Estimated by a model fitted to DFT

tetragonal HfO$_{2}$ (001)/orthorhombic BiGaO$_{3}$ (100) stack by ML-predicted r2SCAN+rVV10 -> work of separation 1.47 J/m²
P21/m ZrS3(001) on P-4m2 InGaSb2(112) [zincblende (110)] by ML-predicted r2SCAN+rVV10 -> work of separation 0.21 J/m²
rhombohedral RbSmO$_{2}$ (0001)/orthorhombic Ag$_{2}$GeS$_{3}$ (100) stack by ML-predicted r2SCAN+rVV10 -> work of separation 0.5 J/m²
TaN (10$\bar{1}$0) [P$\bar{6}$2m]/rhombohedral CaCN$_{2}$ (11$\bar{2}$0) stack by ML-predicted r2SCAN+rVV10 (remark: this method failed a lab check: work of separation) -> work of separation 1.62 J/m²
tetragonal Ta$_{2}$Ni (110)/cubic CsCl (100) stack by ML-predicted r2SCAN+rVV10 (remark: this method failed a lab check: work of separation) -> work of separation 0.97 J/m²
hexagonal ZnO (10$\bar{1}$0)/orthorhombic Sr$_{2}$Sn (100) stack by ML-predicted r2SCAN+rVV10 -> work of separation 1.52 J/m²
tetragonal NbAs (001)/cubic SiC$_{2}$N$_{4}$ (100) stack by ML-predicted r2SCAN+rVV10 (remark: this method failed a lab check: work of separation) -> work of separation 2.67 J/m²
P6/mmm ZrB2(10-11) on Pm-3m SmRh(100) by ML-predicted r2SCAN+rVV10 -> work of separation 4.22 J/m²
W (110) [Im$\bar{3}$m]/tetragonal Ti$_{3}$Ge (110) stack by ML-predicted r2SCAN+rVV10 -> work of separation 4.36 J/m²
cubic Fe$_{3}$Si (100)/tetragonal SrS$_{2}$ (001) stack by ML-predicted r2SCAN+rVV10 (remark: this method failed a lab check: work of separation) -> work of separation 2.72 J/m²
SiO$_{2}$ (100) (rutile structure)/Cd (0001) interface by ML-predicted r2SCAN+rVV10 (remark: this method failed a lab check: a work of adhesion's change between two substrates) -> work of separation 0.35 J/m²
hexagonal TaSi$_{2}$ (10$\bar{1}$0)/orthorhombic Ti$_{3}$B$_{4}$ (001) stack by ML-predicted r2SCAN+rVV10 -> work of separation 3.73 J/m²
W (111) [Im$\bar{3}$m]/rhombohedral Pt$_{2}$Te$_{3}$ (0001) stack by ML-predicted r2SCAN+rVV10 -> work of separation 2.04 J/m²
hexagonal V$_{2}$GaC (0001)/cubic VH$_{2}$ (110) stack by ML-predicted r2SCAN+rVV10 -> work of separation 4.01 J/m²
hexagonal BaAgSb (0001)/rhombohedral MoS$_{2}$ (0001) stack by ML-predicted r2SCAN+rVV10 -> work of separation 0.56 J/m²
C2/m Hf2Te(100) on Pm-3m PrB6(111) by ML-predicted r2SCAN+rVV10 -> work of separation 1.55 J/m²